{"compound": "Ni2AgSi4", "space_group": "R-3m", "method": "ML-DFT (r2SCAN)", "colour CIELAB (L*)": 75.2}
{"compound": "Na4Ta2S11", "space_group": "Pca2_1", "method": "ML-r2SCAN+rVV10 shifted to the HSE06 gap", "refractive index at 589 nm": 2.56}